Approximate values: calculated results with some random noise added.

We consider the B-Si pair (B(Al)–Si(Al)) in wurtzite aluminium nitride, for which the approximate DFT-HSE06 transition level above valence band (0/-1) is about 5.32 eV.
The approximate DFT-HSE06 result for the transition level above valence band (+2/+1) of the C-Ga pair (C(Al)–Ga(Al)) in sapphire (aluminum(III) oxide) is 1.0 eV.
The transition level above valence band (-3/-4) obtained with approximate PBE0 for the F-Ge pair (F(O)–Ge(Al)) in sapphire (aluminum(III) oxide) (remark: some electrons of F_O–Ge_Al(-3) may be the host's own; some electrons of F_O–Ge_Al(-4) may be the host's own) is 7.5 eV.
This section concerns the Te-O pair (Te(Si)–O(i)) in diamond cubic elemental silicon (Fd-3m, No. 227), whose transition level above valence band (+2/+1) in approximate DFT-HSE06 is 0.7 eV.
Our approximate DFT-HSE06 estimate of the transition level above valence band (0/-1) for the S-Cl pair (S(Si)–Cl(i)) in diamond cubic elemental silicon (remark: the host may rearrange around S_Si–Cl_i(-1); at or just beyond a band edge in HSE06) is 1.03 eV.
Based on approximate DFT-r2SCAN, the transition level above valence band (+1/0) for Al on Zr's site next to a vacancy of O in HfZrO4 (Pc, an ordered alloy) is estimated at about 3.2 eV.
For Ge on Al's site next to Ge on Al's site in alpha-Al2O3 (R-3c) (remark: some electrons of Ge_Al–Ge_Al(-4) may be the host's own), we find the approximate DFT-r2SCAN transition level above valence band (-2/-4) to be 7.34 eV.
The value we adopt for the approximate DFT-r2SCAN transition level above valence band (0/-1) of Ga on Al's site next to a vacancy of O in alpha-Al2O3 (R-3c) is 6.5 eV.
